Machine-learning estimates, not calculations

## CuAu(101) deposited on Zr-terminated SrZrO$_3$(010)
ML-estimated r²SCAN+rVV10 results
remark: this method failed a lab check: a work of adhesion's change between two substrates
work of separation W$_{sep}$: 1.1 J/m2

## Tl(0001) on HfN(110) (rock salt structure)
ML-estimated r²SCAN+rVV10 results
remark: this method has passed no lab check, and failed one on pairs that react
work of separation W$_{sep}$: 1.9 J/m2

## Pm-3m HoTl(111) on P4/nmm CuMnAs(001)
ML-estimated r²SCAN+rVV10 results
work of separation W$_{sep}$: 2.6 J/m2

## Ru(10$\bar{1}$0) (P6$_3$/mmc)/NbSe$_3$(001) (P2$_1$/m) interface
ML-estimated r²SCAN+rVV10 results
work of separation W$_{sep}$: 2.6 J/m2

## Rh(100) (Fm$\bar{3}$m)/OsP$_2$(101) (Pnnm) interface
ML-estimated r²SCAN+rVV10 results
remark: this method failed a lab check: work of separation
work of separation W$_{sep}$: 4.1 J/m2

## P63/mmc Ti2InN(0001) on Immm V3B4(112)
ML-estimated r²SCAN+rVV10 results
work of separation W$_{sep}$: 4.8 J/m2

## TiN(001) deposited on HfC(110)
ML-estimated r²SCAN+rVV10 results
remark: this method has passed no lab check, and failed one on pairs that react
work of separation W$_{sep}$: 2.9 J/m2

## MoO$_2$(010) (P2$_1$/c)/ScB$_2$(0001) (P6/mmm) interface
ML-estimated r²SCAN+rVV10 results
work of separation W$_{sep}$: 4.1 J/m2

## R-3m AgInO2(11-20) on C2/m ZnV2O6(201)
ML-estimated r²SCAN+rVV10 results
work of separation W$_{sep}$: 1 J/m2

## Co(0001) deposited on CoSi$_2$(110)
ML-estimated r²SCAN+rVV10 results
remark: this method has passed no lab check, and failed one on pairs that react
work of separation W$_{sep}$: 4.3 J/m2

## Fe$_2$B(101) (I4/mcm)/AgLaOS(001) (P4/nmm) interface
ML-estimated r²SCAN+rVV10 results
remark: this method failed a lab check: work of separation
work of separation W$_{sep}$: 1.9 J/m2

## ScB$_{12}$(111) (Fm$\bar{3}$m)/CaAl$_4$O$_7$(100) (C2/c) interface
ML-estimated r²SCAN+rVV10 results
remark: this method failed a lab check: work of separation
work of separation W$_{sep}$: 1.4 J/m2